At the ML-r²SCAN+U level, Li2SnPdCl6 (C2/c, monoclinic) shows a modulus of rigidity (G) of 7.0 GPa.

At the ML-r²SCAN+rVV10 level, Y2TaTe5 (Pnma) shows a modulus of rigidity (G) of 30.2 GPa.

At the ML-r²SCAN level, Ba8PbSn7O24 (I4/mmm, tetragonal) shows a modulus of rigidity (G) of 90 GPa.

At the ML-r²SCAN level, Ca2MgCu4Si3 (P-4m2, tetragonal) shows a modulus of rigidity (G) of 44.5 GPa.

According to ML-r²SCAN+U, BaMg6Al6Ti2O20 (R-3) has a modulus of rigidity (G) of 95 GPa.

According to ML-r²SCAN, HfZrInC (R3m) has a modulus of rigidity (G) of 90 GPa.

At the ML-r²SCAN level, Pb2IrO6 (Cm, monoclinic) shows a modulus of rigidity (G) of 43.9 GPa.

At the ML-r²SCAN level, Ta6PtSb (Pm-3, cubic) shows a modulus of rigidity (G) of 80 GPa.

At the ML-r²SCAN level, LaBi3O4Cl4 (P1, triclinic) shows a modulus of rigidity (G) of 27.5 GPa.

According to ML-r²SCAN, MgIn2ZrN4 (R-3m, rhombohedral) has a modulus of rigidity (G) of 95 GPa.

At the ML-r²SCAN level, perovskite gadolinium orthogallate shows a modulus of rigidity (G) of 92 GPa.

At the ML-r²SCAN level, Hf2AlPt (P4/mmm, tetragonal) shows a modulus of rigidity (G) of 49 GPa.